Surrogate-model predictions

Compound & Theory & Remark & Interface separation energy [J/m²] \\
\hline
hexagonal NdGa$_2$(10$\bar{1}$2) grown on tetragonal Pd$_4$S(001) & ML-predicted r2SCAN+rVV10 & - & 3.71 \\
B2 ErMg(110) grown on orthorhombic NiSi(001) & ML-predicted r2SCAN+rVV10 & - & 3.23 \\
orthorhombic NbB(010) grown on cubic V$_3$Si(100) & ML-predicted r2SCAN+rVV10 & - & 5.37 \\
I4/mcm Fe2B(001) on Fd-3m Ge(100) & ML-predicted r2SCAN+rVV10 & this method failed a lab check: work of separation & 2.51 \\
monoclinic Pt$_5$Se$_4$(001) grown on orthorhombic Sb$_2$S$_3$(100) & ML-predicted r2SCAN+rVV10 & this method failed a lab check: work of separation & 0.45 \\
hexagonal Nb$_5$N$_6$(10$\bar{1}$0) grown on cubic ZrB$_{12}$(100) & ML-predicted r2SCAN+rVV10 & - & 4.01 \\
cubic RuSi(110) grown on cubic GaN(100) & ML-predicted r2SCAN+rVV10 & - & 3.86 \\
tetragonal TiAl(101) grown on rhombohedral MgB$_9$N(0001) & ML-predicted r2SCAN+rVV10 & this method failed a lab check: work of separation & 4.23 \\